Surrogate-model predictions

estimated DFT-HSE06 predicts that the phosphorus–molybdenum complex (PO–MoHf) in zircon-type hafnium silicate has an association energy (Mo(Hf)• + P(O)• ⇌ (Mo(Hf)-P(O))••, > 0 is attractive) of 1.03 eV.

ML-predicted DFT-HSE06 predicts that Sc on Al's site next to Sn on Al's site in α-Al2O3 (R-3c) has an association energy (Sc(Al)′ + Sn(Al)′ ⇌ (Sc(Al)-Sn(Al))′′, > 0 is attractive) of 0.56 eV.

ML-predicted DFT-HSE06 predicts that the iron–carbon complex (Fe(i)–C(Ga)) in β-gallium oxide has an association energy (C(Ga)• + Fe(i)• ⇌ (C(Ga)-Fe(i))••, > 0 is attractive) of 0.48 eV.

ML-DFT-HSE06 gives the yttrium–sodium complex (YHf–NaHf) in monoclinic hafnium oxide (P2_1/c) an association energy (Na(Hf)′′′ + Y(Hf)′ ⇌ (Na(Hf)-Y(Hf))′′′′, > 0 is attractive) of -0.56 eV.

surrogate DFT-HSE06 predicts that the sodium–zinc complex (Na(i)–Zn(Si)) in alpha-quartz silica (P3_221) has an association energy (Zn(Si)′′ + Na(i)• ⇌ (Zn(Si)-Na(i))′, > 0 is attractive) of 2.64 eV.

ML-DFT-HSE06 gives the germanium–chlorine complex (GeSi–ClSi) in silicon an association energy (neutral pair from neutral constituents, > 0 is attractive) of 0.28 eV.

surrogate DFT-HSE06 predicts that the gallium–boron complex (GaGe–BGe) in zinc-blende Si0.5Ge0.5 (modeled as an ordered alloy) has an association energy (B(Ge)′ + Ga(Ge)′ ⇌ (B(Ge)-Ga(Ge))′′, > 0 is attractive) of -0.29 eV.

ML-DFT-HSE06 gives the manganese–nitrogen complex (Mn(i)–N(O)) in m-zirconia an association energy (N(O)••• + Mn(i)••• ⇌ (N(O)-Mn(i))••••••, > 0 is attractive) of -0.68 eV.

ML-estimated DFT-HSE06 gives the yttrium–lithium complex (YGa–LiGa) in gallium nitride an association energy (Li(Ga)′′ + Y(Ga)× ⇌ (Li(Ga)-Y(Ga))′′, > 0 is attractive) of 0.16 eV.

ML-DFT-HSE06 predicts that interstitial Cu next to interstitial Se in 2H-WSe2 (P63/mmc) has an association energy (Cu(i)• + Se(i)× ⇌ (Cu(i)-Se(i))•, > 0 is attractive) of 0.13 eV.

ML-predicted DFT-HSE06 predicts that the strontium–aluminum complex (SrHf–AlZr) in ordered Hf0.5Zr0.5O2 (Pc) (modeled as an ordered alloy) has an association energy (Fermi level at the host's own trapped hole's level, > 0 is attractive) of 0.97 eV.

ML-estimated DFT-HSE06 gives the vacancy–barium complex (VGa–BaGa) in gallium phosphide an association energy (Fermi energy at mid-gap, > 0 is attractive) of 0.8 eV.

ML-DFT-HSE06 gives the manganese–magnesium complex (Mn(i)–Mg(Si)) in zirconium silicate (I4_1/amd) an association energy (Mg(Si)′ + Mn(i)••• ⇌ (Mg(Si)-Mn(i))••, > 0 is attractive) of 3.2 eV.

ML-estimated DFT-HSE06 gives the iron–tantalum complex (Fe(i)–Ta(Y)) in cubic yttrium oxide an association energy (Ta(Y)•• + Fe(i)••• ⇌ (Ta(Y)-Fe(i))•••••, > 0 is attractive) of -1.37 eV.

surrogate DFT-HSE06 gives the potassium–niobium complex (K(i)–Nb(Mo)) in molybdenite (molybdenum disulfide) (P6_3/mmc) an association energy (Nb(Mo)′ + K(i)• ⇌ (Nb(Mo)-K(i))×, > 0 is attractive) of 0.39 eV.

ML-estimated DFT-HSE06 gives the oxygen–silicon complex (O(i)–Si(In)) in IGZO (P2/m) (modeled as an ordered alloy) an association energy (Si(In)• + O(i)× ⇌ (Si(In)-O(i))•, > 0 is attractive) of 0.53 eV.